Approximate values from a learned model.

Calculations on amorphous Ba85Ti15 oxynitride with 11% N with ML-r2SCAN with HSE06's shift (remark: a learned potential made the glass; this method failed a lab check) yield a predicted Tauc gap of 3.12 eV.
With ML-r2SCAN+rVV10, we obtain for Si₀.₅₆Sr₀.₄₄O₁.₁₃N₀.₂₈ glass (remark: a learned potential made the glass) a formation energy of -2.79 eV/atom.
With ML-DD-RSH-CAM, we obtain for a N atom occupying a S lattice site (N(S)) in AlGaAg₂S₄ in I-4, No. 82 (remark: further charges may be stable) a transition level above valence band (0/-1) of 1.08 eV.
Calculations on CrSc₆Ti₂N₉ in R-3, No. 148 with ML-HSE06 yield a shear modulus of 189 GPa.
With ML-r2SCAN with HSE06 band edges, we obtain for HfMo₂ in contact with InAlAs₂ (001) (remark: this method failed a lab check) an electron barrier of 0.51 eV.
With ML-r2SCAN+rVV10 with HSE06 band edges, we obtain for LuIr₂ (100) on Sr₃SiO (010) (remark: this method failed a lab check) an electron barrier of 0.80 eV.
With ML-r2SCAN+D3, we obtain for Ge₁₅As₄₄Te₁₅S₂₆ glass (at.%) (remark: a learned potential made the glass) a formation energy of 0.00 eV/atom.
Calculations on Y3Sc2Ru2 in C2/m with ML-r2SCAN yield a formation energy of -0.31 eV per atom.